Estimates for ideal, clean interfaces

tetragonal TiAl(101) grown on cubic TiIr3(111) / ML-predicted r2SCAN+rVV10 / work of separation W_sep: 5.5 J/m2
trigonal TiSe2(0001) grown on rhombohedral Ba2NF(0001) / ML-predicted r2SCAN+rVV10 (remark: this method failed a lab check: work of separation) / work of separation W_sep: 0.5 J/m2
kagome CoSn(20-21) grown on tetragonal RbAlF4(100) / ML-predicted r2SCAN+rVV10 (remark: this method failed a lab check: work of separation) / work of separation W_sep: 0.3 J/m2
cubic ScPd3(100) grown on tetragonal FePt(001) / ML-predicted r2SCAN+rVV10 / work of separation W_sep: 4.5 J/m2